crystal	functional	result
orthorhombic GeAsSe(001) on top of cubic BaSe(100), coincidence cell 2	ML-r²SCAN+rVV10 with HSE06 band edges	hole barrier from GeAsSe into BaSe -0.91 eV
orthorhombic In4Te3(010) on top of tetragonal AlInAs2(100) [zincblende (110)]	ML-r²SCAN+rVV10 with HSE06 band edges	hole barrier from In4Te3 into AlInAs2 0.53 eV